| Crystal | Functional | Schottky barrier Φ_n [eV] |
|---|---|---|
| Re (0001) bonded to La2O3 (0001) | ML-r²SCAN+rVV10 with HSE06 band edges | 1.87 |
| Ni(111) on ZrO2-ended BaZrO3(001) (cubic perovskite structure) | ML-r²SCAN+rVV10 with HSE06 band edges | 1.85 |
| Cu (001) bonded to corundum-structured Ga2O3 (01−12) | ML-r²SCAN+rVV10 with HSE06 band edges | 1.34 |
| CoAl (110) bonded to MgF2 (100) | ML-r²SCAN+rVV10 with HSE06 band edges | 2.84 |
| TiAl (101) bonded to ThO2 (110) | ML-r²SCAN+rVV10 with HSE06 band edges | 2.01 |
| Mo (110) bonded to LaScO3 (100) | ML-r²SCAN+rVV10 with HSE06 band edges | 1.66 |
| Cu3Au (111) bonded to K-terminated KMgF3 (001) | ML-r²SCAN+rVV10 with HSE06 band edges | 5.72 |
| Mg(0001) on C(111) (diamond structure) | ML-r²SCAN+rVV10 with HSE06 band edges | 3.83 |
| CuAu(101) on Al2O3(01−12) (corundum structure) | ML-r²SCAN+rVV10 with HSE06 band edges | 4.38 |
| Al (111) bonded to Bi2O3 (−101) | ML-r²SCAN+rVV10 with HSE06 band edges | 1.08 |
| Al3Sc (111) bonded to LiYF4 (112) | ML-r²SCAN+rVV10 with HSE06 band edges | 3.44 |
| Cu3Au (111) bonded to Mg2SiO4 (100) | ML-r²SCAN+rVV10 with HSE06 band edges | 3.68 |